Estimates for ideal, clean interfaces

Formula & Functional & Remark & Ideal work of separation [J m-2] \\
\hline
Fd-3m HfMo2(110) on P21/m HfSe3(10-1) & surrogate r2SCAN+rVV10 & this method failed a lab check: work of separation & 3.25 \\
hexagonal MoC(10$\bar{1}$1) covered by hexagonal NbN(10$\bar{1}$0) & surrogate r2SCAN+rVV10 & - & 3.54 \\
cubic Mo(111) covered by cubic K(110) & surrogate r2SCAN+rVV10 & - & 1.06 \\
cubic Cs(110) covered by hexagonal TaB$_2$(0001) & surrogate r2SCAN+rVV10 & - & 1.29 \\
tetragonal Cu$_2$HgSiTe$_4$(110) covered by tetragonal Sn(100) & surrogate r2SCAN+rVV10 & this method failed a lab check: work of separation & 0.66 \\
tetragonal NbP(001) covered by monoclinic Ta$_2$Se$_3$(10$\bar{1}$) & surrogate r2SCAN+rVV10 & - & 2.47 \\
P63/mmc Ru(10-10) on Pm-3m Ti3AlC(100) & surrogate r2SCAN+rVV10 & - & 4.99 \\
cubic RaF$_2$(111) covered by tetragonal TaP(001) & surrogate r2SCAN+rVV10 & this method failed a lab check: work of separation & 1.14 \\
Ga(010)/orthorhombic perovskite-structured LaGaO$_3$(100) stack & surrogate r2SCAN+rVV10 & this method failed a lab check: a work of adhesion's change between two substrates & 1.24 \\
P4/nmm ThOTe(001) on P-4m2 InGaAs2(001) [zincblende (100)] & surrogate r2SCAN+rVV10 & - & 0.54 \\
hexagonal ZnO(0001)B covered by cubic K$_2$PdCl$_6$(111) & surrogate r2SCAN+rVV10 & - & 1.23 \\
CoAl(110)/cubic perovskite-structured KTaO$_3$(110) stack & surrogate r2SCAN+rVV10 & this method failed a lab check: a work of adhesion's change between two substrates & 1.08 \\
C2/m Nb6C5(11-1) on Pm-3m NbRh3(111) & surrogate r2SCAN+rVV10 & - & 3.84 \\
Fm-3m Ir(111) on R-3m NaN3(01-12) & surrogate r2SCAN+rVV10 & this method failed a lab check: work of separation & 0.71 \\
tetragonal PtS(112) covered by tetragonal Ir$_3$Si(101) & surrogate r2SCAN+rVV10 & this method failed a lab check: work of separation & 2.68 \\
Pm-3m Ti3AlN(110) on Fm-3m VH2(110) & surrogate r2SCAN+rVV10 & - & 4.9 \\
orthorhombic Ni$_2$Ge(101) covered by cubic Al(110) & surrogate r2SCAN+rVV10 & - & 3.03 \\
tetragonal Pd$_4$S(100) covered by cubic Cu(100) & surrogate r2SCAN+rVV10 & - & 3.37 \\
hexagonal AlTi$_4$N$_3$(0001) covered by cubic YPt$_2$(111) & surrogate r2SCAN+rVV10 & - & 4.78 \\
orthorhombic NbB(001) covered by rhombohedral Ni$_3$S$_2$(21$\bar{3}$1) & surrogate r2SCAN+rVV10 & - & 2.52 \\
Cmce Ba2PdF6(100) on R-3m NaRhO2(10-14) & surrogate r2SCAN+rVV10 & - & 0.85 \\
Cmcm BaPdS2(010) on R-3m B(10-11) & surrogate r2SCAN+rVV10 & - & 1.34 \\
cubic YZn(100) covered by cubic Ni(110) & surrogate r2SCAN+rVV10 & - & 4.4 \\
tetragonal BaO$_2$(001) covered by cubic ScF$_3$(100) & surrogate r2SCAN+rVV10 & - & 0.36 \\